Surrogate-model predictions

According to surrogate HSE06, a single F atom replacing O directly beside the N_i defect in α-quartz SiO2 (remark: shallow levels aren't counted) has a ε(0/-2) − E_V of 7.14 eV.

At the ML-HSE06 level, a complex of titanium on the aluminum site and a carbon interstitial in α-Al2O3 (remark: shallow levels aren't counted) shows a transition level above valence band (0/-1) of 4.7 eV.